Estimates from a network trained on simulations for materials that may not exist.

Cd(10-10)–monolayer MoSSe (Se side down) interface by ML-r2SCAN+rVV10 => work per unit area to rigidly separate the interface 0.43 J m-2
amorphous Zr29W71 by ML-r2SCAN meta-GGA (remark: a learned potential made the glass) => formation energy relative to the pure elements 0.33 eV/atom